Estimates for ideal, clean interfaces

Formula, Functional, Remark, Work of separation [J/m²]
P4/nmm AgLaOS(001) on Pnnm In4Se3(010), ML-predicted r2SCAN+rVV10, -, 0.7
monoclinic MgWO4(010)/monoclinic HfZrO4(102) [ferroelectric hafnia (210)], ML-predicted r2SCAN+rVV10, -, 1.1
rock-salt GdSb(100)/hexagonal GaS(0001), ML-predicted r2SCAN+rVV10, this method failed a lab check: work of separation, 0.9
β′-NbRu(111)/monoclinic Y2Si2O7(110), ML-predicted r2SCAN+rVV10, this method failed a lab check: work of separation, 1.8
cubic YIr2(110)/hexagonal Pt2Ge(10-10), ML-predicted r2SCAN+rVV10, -, 3.9
cubic Sc3InN(100)/SiO2(110) (I-42d), ML-predicted r2SCAN+rVV10, this method failed a lab check: work of separation, 2.4
fcc Ag(100)/hexagonal PtSn(10-11), ML-predicted r2SCAN+rVV10, -, 2.1
AlN(11−20) covered by In(101), ML-predicted r2SCAN+rVV10, this method failed its lab check, 1.1
C54-type TiSi2(001) covered by Be(0001), ML-predicted r2SCAN+rVV10, "this method has passed no lab check, and failed one on pairs that react", 2.7
cubic TaC(100)/cubic LiCl(100), ML-predicted r2SCAN+rVV10, this method failed a lab check: work of separation, 0.4
hexagonal Ti2AlC(0001)/orthorhombic Mo2C(101), ML-predicted r2SCAN+rVV10, -, 4.6
orthorhombic Ni2Ge(001)/tetragonal CdZnTe2(112) [zincblende (110)], ML-predicted r2SCAN+rVV10, this method failed a lab check: work of separation, 1.7
PbFCl-type BaHBr(001)/β-BeO2H2(001), ML-predicted r2SCAN+rVV10, -, 0.6
SiO2(100) (I-42d)/rhombohedral AlF3(01-12), ML-predicted r2SCAN+rVV10, -, 2.2
hexagonal Ru(10-10)/rock-salt KI(110), ML-predicted r2SCAN+rVV10, this method failed a lab check: work of separation, 0.8
orthorhombic ScGe2(010)/fcc Ni(111), ML-predicted r2SCAN+rVV10, -, 3.7